Estimated by a model fitted to DFT

CuAu(101)/N-terminated Ti3AlN(111) was studied in ML-predicted r2SCAN+rVV10 (remark: this method has passed no lab check, and failed one on pairs that react), where its work of separation (WoS) equals 2.44 J/m².
Pm-3m NbRh3(110) on P63/mmc Nb2GaC(0001) was studied in ML-predicted r2SCAN+rVV10, where its work of interfacial separation equals 5.53 J/m².
Within ML-predicted r2SCAN+rVV10, Ca(001)/corundum-type Al2O3(11−20) (remark: this method failed a lab check: a work of adhesion's change between two substrates) is found to have a work of separation (WoS) of 1.46 J/m².
Within ML-predicted r2SCAN+rVV10, I222 Ag2BaSnS4(010) on R-3m RbHoS2(0001) is found to have a work of interfacial separation of 0.27 J/m².
Pm-3n Nb3Au(110) on F-43m VFeSb(110) was studied in ML-predicted r2SCAN+rVV10 (remark: this method failed a lab check: work of separation), where its work of interfacial separation equals 4.02 J/m².
Within ML-predicted r2SCAN+rVV10, tetragonal NbGa3(101) grown on rhombohedral Ga2O3(01-12) (remark: this method failed a lab check: work of separation) is found to have a work of interfacial separation of 1.47 J/m².
Fm-3m Ir(111) on R-3m RbHoSe2(0001) was studied in ML-predicted r2SCAN+rVV10 (remark: this method failed a lab check: work of separation), where its work of interfacial separation equals 0.44 J/m².
P-6m2 TaN(10-11) on Fd-3m LaMg2(111) was studied in ML-predicted r2SCAN+rVV10, where its work of interfacial separation equals 2.67 J/m².